Estimated by a model fitted to DFT

When an Os (0001)/SrSnO₃ (001) stack is calculated with surrogate r²SCAN+rVV10 (remark: this method failed a lab check: a work of adhesion's change between two substrates), the ideal work of separation is 2.12 J/m².
We ran surrogate r²SCAN+rVV10 on Pnnm CrB4(101) on Fm-3m Co(100) and found that its ideal work of separation is 4.29 J/m².
When Pm3̄m HoRh (110) deposited on P4₂/mnm SnO₂ (110) is calculated with surrogate r²SCAN+rVV10 (remark: this method failed a lab check: work of separation), the ideal work of separation is 2.9 J/m².
We ran surrogate r²SCAN+rVV10 on Fm3̄m Rh (111) deposited on Pm3̄m RuAl (111) and found that its ideal work of separation is 4.66 J/m².